rhombohedral Sr2Pt3Ga in R-3m, #166 / ML-DFT-r2SCAN / position of the lowest plasmon resonance 11.5 eV
monoclinic Mn3Nb3Pd2C2 in Cc, #9 / ML-DFT-r2SCAN / R at λ = 650 nm 54.8 %
orthorhombic SnAg6Zn5 in Cmmm, #65 / ML-DFT-r2SCAN / maximum Drude plasma frequency 7.40 eV
Ca3Cd6Ge2Pd2S15 in Imm2 / ML-DFT-r2SCAN / hydrostatic charge coefficient dh (absolute value) 4.12 pC/N
monoclinic BeMoH6C2S6 in P2_1, #4 / ML-r²SCAN+rVV10 and r²SCAN / mean LO phonon frequency ωLO 40.7 meV
cubic TaNb2In3Si6 in P-43m, #215 / ML-DFT-r2SCAN / D(EF) 0.308 per eV per atom
orthorhombic BaIn4Te7 in Pmn2_1, #31 / ML-r²SCAN+rVV10 / Young's modulus (Y) 21.3 GPa
orthorhombic Pd2ZnSi in Cmcm, #63 / ML-DFT-r2SCAN / maximum Drude plasma frequency 5.65 eV
orthorhombic YPdIn2 in Cmcm, #63, neutral Y vacancy (VY) / ML-DFT-r2SCAN / net magnetic moment of the vacancy supercell relative to the pristine supercell 0.005 Bohr magnetons
monoclinic AgCs2CuS2 in Cm, #8 / ML-r²SCAN+rVV10 / electron DOS effective mass 0.67 m_e
monoclinic AuGeTe3 in C2/m, #12 / ML-r²SCAN+rVV10 / formation energy with SOC 0.01 eV per atom
cubic FAl in Pm-3m, #221 / ML-DFT (LDA) / D(EF) 0.202 per eV per atom
orthorhombic TlLiCl2 in Cmcm, #63 / ML-r²SCAN+rVV10 shifted to the HSE06 gap / estimated absorption onset relative to the band gap 0.228 eV
orthorhombic Hf5ZrSn6 in Immm, #71 / ML-DFT-r2SCAN / spin-orbit-corrected cohesive energy E_coh 4.87 eV per atom
tetragonal CdZnGe2P4 in I-4, #82 / ML-r²SCANh / estimated smallest valence-to-conduction band separation at the same k-point 1.97 eV
triclinic C16H11FN2O3 in P-1, #2 / ML-r²SCAN+rVV10 shifted to the HSE06 gap / long-wavelength index of refraction 1.84
hexagonal Zr3Nb2Sb3 in P6_3/mcm, #193 / ML-DFT-r2SCAN / real relative permittivity (n² − k²) at 633 nm 0.5
hexagonal Cr8GaSiGe8 in P6_3mc, #186 / ML-DFT-r2SCAN / logarithmic volume derivative of the magnetic moment 2.10
LiTaCr2TeO8 in P42nm / ML-r²SCAN+U and HSE06 / IIR of the strongest band 2833 km/mol
rhombohedral Pb4Bi2S7 in R-3m, #166 / ML-r²SCAN+rVV10 / vibrational energy at 0 K 23.6 meV per atom
CuAgGe4Rh18 in I4/mmm / ML-DFT-r2SCAN / elastic constant C44 118.9 GPa
orthorhombic Ni6OF11 in Amm2, #38 / ML-r²SCAN+U / volume 10.9 Å³ per atom
CaIn5Ga in P4/mmm / ML-DFT-r2SCAN / absorptive part ε2 of the complex permittivity for 633 nm light 20.4
tetragonal CaNbRu in P4/nmm, #129 / ML-DFT-r2SCAN / R at λ = 650 nm 48.3 %